Surrogate-model predictions

diamond-cubic carbon (#227), Bi–vacancy pair moving on the C sublattice, q = +1 / ML-estimated r²SCAN / migration barrier: 11.41 eV
HfO2 (Pca21), Fe migration by the interstitial mechanism, polar orthorhombic, charge +1 / ML-r²SCAN / migration barrier: 2.24 eV
AlAs (F-43m), N migration by the interstitial mechanism, zinc-blende, charge +1 / ML-estimated r²SCAN / migration barrier: 1.61 eV
ZnSe (F-43m), S migration by the vacancy mechanism, zinc-blende, on Se's site, paired with a vacancy of Se, charge +2 / ML-HSE06 / migration barrier: 1.52 eV
gallium phosphide, Te–vacancy pair moving on the P sublattice, q = +2 / ML-estimated r²SCAN / migration barrier: 2.98 eV
aluminum nitride, Li–vacancy pair moving on the Al sublattice, q = -5 / ML-predicted HSE06 / migration barrier: 2.07 eV
β-gallium oxide (#12), Re–vacancy pair moving on the Ga sublattice, q = -3 / ML-r²SCAN / migration barrier: 2.58 eV
bixbyite indium oxide (#206), C$_{\mathrm{i}}$ diffusion, q = 0 / ML-predicted HSE06 / migration barrier: 2.17 eV
zinc oxide, Bi$_{\mathrm{i}}$ diffusion, q = +3 / estimated r²SCAN / migration barrier: 1.22 eV
MgO (Fm-3m), Re migration by the interstitial mechanism, rock-salt, charge +1 / surrogate r²SCAN / migration barrier: 1.36 eV
orthorhombic disilicon dinitride oxide (#36), C$_{\mathrm{i}}$ diffusion, q = 0 / ML-r²SCAN / migration barrier: 1.95 eV
LaAlO3 (R-3c), S migration by the interstitial mechanism, rhombohedral, charge +2 / surrogate r²SCAN / migration barrier: 1.74 eV
orthorhombic yttrium fluoride (#62), Ta$_{\mathrm{i}}$ diffusion, q = +5 / ML-predicted r²SCAN / migration barrier: 2.59 eV
θ-alumina (#12), Cd$_{\mathrm{i}}$ diffusion, q = 0 / estimated r²SCAN / migration barrier: 0.56 eV
4H-silicon carbide (#186), O–vacancy pair moving on the Si sublattice, q = +2 / ML-HSE06 / migration barrier: 7.53 eV
bixbyite yttrium oxide (#206), W$_{\mathrm{i}}$ diffusion, q = +1 / ML-r²SCAN / migration barrier: 1.97 eV